# Surrogate-model predictions for materials that may not exist

| crystal | space group | case | method | remark | result |
|---|---|---|---|---|---|
| Li3Fe(O2)3 | No. 182 | - | ML-r2SCAN | - | formation enthalpy -1.2 eV atom⁻¹ |
| a-Sn-Si-O (cation ratio Sn:Si = 91:9) | - | - | ML-r2SCAN | a learned potential made the glass | total dielectric constant (electronic + ionic) 14 |
| Y2Co3Cu9Br2O16 | Fm-3m | neutral O vacancy, O-rich | ML-r2SCAN | - | ΔEf 2.3 eV |
| a-Te-Se-Sb (29 at.% Se and 19 at.% Sb, balance Te) | - | - | ML-r2SCAN+D3 | a learned potential made the glass | formation energy per atom 0.0 eV atom⁻¹ |